{"compound": "H19C26Cl7O20", "space_group": "P-31m", "method": "ML-r2SCAN+SOC", "band gap E_g including spin-orbit coupling (r2SCAN) [eV]": 1.69}
{"compound": "ZrMnRh2", "space_group": "P4/mmm", "method": "ML-DFT-r2SCAN", "intensity reflection coefficient at 550 nm [%]": 53.1}
{"compound": "Zr2Sc5NbRu4 intermetallic", "space_group": "P6mm, no. 183", "method": "ML-DFT-r2SCAN", "optical absorption per unit volume of a small spherical particle in water between 700 and 1350 nm [μm²/μm³]": 4.32}
{"compound": "Y9Ru4Ni intermetallic", "space_group": "P63/mmc, no. 194", "system": "neutral Ni vacancy defect (VNi), nickel chemical potential at its upper limit", "method": "ML-DFT-r2SCAN", "unrelaxed defect formation energy [eV]": 1.05}